Machine-learning estimates, not calculations

Task: estimate the ML-estimated HSE06 result for a single Cl atom replacing P paired with O at an interstitial site at nearest-neighbour distance in zinc-blende GaP.
Answer: charge-conserving binding energy for Cl_P(0) + O_i(0) → Cl_P–O_i(0) 0.49 eV

Q: What does ML-HSE06 give for the nearest-neighbour pair of the P_Si substitutional defect and a single Br atom replacing C in 3C-SiC?
A: The binding energy (positive if they attract) (Br_C(+1) + P_Si(+1) + 2 e⁻ → Br_C–P_Si(0)) is 0.67 eV.

Task: estimate the ML-HSE06 result for the Nb_Zn-Na_i complex in zinc-blende ZnSe (F-43m).
Answer: binding energy, neutral complex from neutral partners 0.72 eV

Q: What does ML-predicted HSE06 give for a Si atom occupying a Ga site next to interstitial Mn in zinc-blende GaAs (F-43m)?
A: The binding energy for Si_Ga(+1) + Mn_i(+1) → Si_Ga–Mn_i(+2) is -0.21 eV.

Q: What does ML-r2SCAN give for vacancy-assisted In on Nb sites (with V_Nb) in Nb (Im-3m) (bcc)?
A: The energy barrier for diffusion (excluding formation) is 1.02 eV.

Q: What does ML-estimated HSE06 give for a molybdenum atom occupying a gallium site paired with molybdenum replacing a gallium atom in monoclinic Ga2O3 (remark: shallow levels aren't counted)?
A: The position of the +1/0 level above the VBM is 3.07 eV.

Q: What does surrogate r2SCAN give for substitutional K on the Mo sublattice diffusing with a Mo vacancy in Mo (Im-3m) (bcc)?
A: The migration energy is 1.79 eV.

Q: What does ML-HSE06 give for the nearest-neighbour pair of the Ba-on-Hf substitution and the Ag_Hf substitutional defect in monoclinic HfO2?
A: The binding energy of the -2 complex is 1.4 eV.

Task: estimate the ML-estimated HSE06 result for the O-on-C substitution directly beside substitutional Sb on the C site in diamond.
Answer: neutral binding energy 5.8 eV

Q: What does ML-predicted HSE06 give for interstitial Cl next to an extra, interstitial Ni atom in c-Si?
A: The stabilization energy of the pair in Cl_i(0) + Ni_i(0) → Cl_i–Ni_i(0) is 0.32 eV.

Q: What does ML-estimated r2SCAN give for migration of interstitial Sr in InP (F-43m) (zinc-blende, charge +2)?
A: The kinetic barrier to long-range diffusion is 1.35 eV.

Q: What does estimated HSE06 give for a complex of Ga on the O sublattice and the In_Al substitutional defect at nearest-neighbour separation in θ-Al2O3 (remark: shallow levels aren't counted)?
A: The transition level above valence band (0/-1) is 3.85 eV.

Q: What does ML-estimated HSE06 give for a complex of a Li atom occupying a Ga site and a N atom at an interstitial site in wurtzite GaN?
A: The binding energy (positive if they attract) (Li_Ga(0) + N_i(+1) → Li_Ga–N_i(+1)) is 3.47 eV.

Task: estimate the ML-estimated HSE06 result for Ge occupying one Si site adjacent to substitutional Na on the Si site in beta-Si3N4 (P63/m) (remark: shallow levels aren't counted).
Answer: ε(+1/0) above the valence band maximum 0.39 eV

Q: What does estimated HSE06 give for In on Hf's site next to interstitial Cu in Hf0.5Zr0.5O2 in hafnia's polar orthorhombic form, with Hf and Zr in alternate (001) planes?
A: The defect-pair binding energy for In_Hf(-1) + Cu_i(+1) → In_Hf–Cu_i(0) is 0.38 eV.

Q: What does ML-estimated r2SCAN give for substitutional Sc on the Co sublattice diffusing with a Co vacancy in Co (hcp)?
A: The migration enthalpy is 1.07 eV.